Estimates for ideal, clean interfaces

film of FeB (210) (Pnma) on NiO (100) (Fm-3m) by ML-estimated r2SCAN+rVV10 (remark: this method failed a lab check: work of separation) -> W_sep 1.23 J m-2
P63/mmc Hf2S(10-10) on Pm-3m FeCo(110) by ML-estimated r2SCAN+rVV10 -> W_sep 3.24 J m-2
film of Ir (111) (Fm-3m) on TiSi2 (010) (Cmcm) by ML-estimated r2SCAN+rVV10 -> W_sep 5.1 J m-2
film of ScSb (100) (Fm-3m) on PrMg2 (100) (Fd-3m) by ML-estimated r2SCAN+rVV10 -> W_sep 1.67 J m-2